Estimates, from a fitted model

# ML-estimated thermal expansion coefficient [×10⁻⁶ K⁻¹]; ML-estimated mean atomic volume [Å³]; ML-estimated compression modulus [GPa]; ML-estimated heat of formation [eV per atom]; ML-estimated Young modulus [GPa]
P63/mmc C0.7Ru0.3 5.4, 9.4, 276, 0.27, 366
Zr₂CN 7.0, 12.4, 240, -1.6, 424
BaAlAsO5 9.9, 14.5, 75, -2.7, 102
iron sesquisulfide 18.1, 15.9, 62, -0.54, 95
Yb2TiSn2O9 7.0, 12.0, 178, -2.9, 225
Al₂ZnIr₃O₁₀ 5.9, 10.2, 225, -1.7, 217
Tl4MgTe7 20.5, 33, 25.1, -0.30, 27.5
Ca₄La₃YO₁₀ 11.3, 15.4, 112, -3.5, 149
BaAlAgSbAs 13.6, 27, 48.4, -0.71, 74
Sn₀.₄₇Ge₀.₅₃Te 14.8, 30, 32.2, -0.24, 35.5
FeZnTiO₄ (#62) 8.1, 11.0, 155, -2.4, 149
Na₉Ga₃IrSe₁₁ 25.3, 25, 27.1, -1.0, 30.2
BaSm₃H₇O₉ 14.7, 10.7, 70, -2.3, 79
Na₀.₉₉Fe₀.₂₃Mn₀.₇₇O₂ 13.6, 10.8, 113, -2.0, 147
LiCrSe₂ 18.0, 18.2, 52, -1.0, 79
Tb4Ti3SnO14 9.0, 12.0, 191, -3.4, 243
GaFeC 12.0, 11.1, 156, 0.00, 221
AsCdAg 18.0, 21, 71, -0.08, 65
Sr6Si6P10O19 11.5, 15.9, 53, -2.4, 84
PI₃Br₂ 34.0, 38, 8.9, -0.21, 12.5
Cs₂GeS₃ 26.8, 34, 16.1, -1.2, 17.5
BaGeB₂Mo₃Se₁₂ 11.8, 23, 39.1, -0.68, 53
ordered Rb₁.₅Cs₀.₅WSe₄ 32.3, 34, 13.2, -0.9, 15.9
Tb₃Ga₄Te₆H₉S₉ 14.3, 22, 26.7, -0.78, 32.7
Hf₂SiBiAgO₈ 4.9, 13.0, 129, -2.7, 145
Ca2Cu3Si8PdO22 5.4, 12.4, 84, -2.7, 108
K₂Cd₂Se₃O₁₂ 19.1, 15.3, 34.8, -1.3, 47.6
Al0.92Ge0.08 19.8, 17.0, 76, -0.05, 91
Co₁.₉₂O₀.₇₈Sb₀.₀₂₄S₀.₂₇₆ 14.7, 10.9, 163, -0.66, 152
Zr₂CO 8.5, 12.6, 216, -2.1, 303
Ti₀.₃Na₀.₉₄Co₀.₇O₂ 13.0, 10.3, 126, -2.0, 156
Cmcm Li4PbS4 21.6, 19.8, 29.9, -1.1, 42.7